To the reader: each result here is what a machine-learned model estimates the named functional would give, not a calculation or measurement. Some random noise has been added.

The short answer is that the ML-estimated DFT (r2SCAN) segregation energy (minimum dopant energy over interface sites minus its energy within the semiconductor) for substitutional germanium on the Si site at the junction of amorphous SnO2 and Si(001) (remark: an idealized interface; a learned potential made the glass) is 0.2 eV.
For a system consisting of a Sn atom occupying a Ge lattice site paired with a Zr atom occupying a Ge lattice site (Sn$_\text{Ge}$–Zr$_\text{Ge}$) in α-quartz germanium dioxide (P3$_1$21), the ML-estimated hybrid DFT (HSE06) pair binding energy (energy cost of separating the pair) for neutral pair from neutral constituents is 0.4 eV.
The ML-estimated DFT (r2SCAN) relaxed work of separation for Sn(100) bonded to MoO2(-101) with 0.83 ML of phosphorus in between (remark: not checked against measurements) is about 0.4 J m-2.
The ML-estimated DFT (r2SCAN) functional places the interface segregation energy (referenced to the dopant inside the semiconductor, negative if the best interface site attracts it) for a single phosphorus atom replacing Ge sitting between the Pt2Ge film and the Ge(001) surface (remark: an idealized interface) at -1.5 eV.
The predicted dopant segregation energy (positive if the dopant prefers the semiconductor interior to every interface site) for the F_i defect at the interface of TiIr on Si(001) (remark: an idealized interface), using ML-estimated DFT (r2SCAN), is about -1.4 eV.
We consider a cluster of three In and one Bi substituted next to a vacancy in diamond-cubic Ge (Fd-3m), for which the ML-estimated hybrid DFT (HSE06) full dissociation energy (cost of separating the cluster into a vacancy and individual dopants, all neutral) is 4.26 eV.
According to ML-estimated DFT (r2SCAN), the segregation energy (dopant energy at the best interface site minus that inside the semiconductor) for interstitial hafnium in the interfacial region of Ni/Si(001) (remark: an idealized interface) equals about -4.1 eV.
Here the binding energy (positive if they attract) (between neutral defects) for Be on Ca's site next to C on F's site in CaF2 (Fm-3m) is given by ML-estimated hybrid DFT (HSE06) as 1.3 eV.
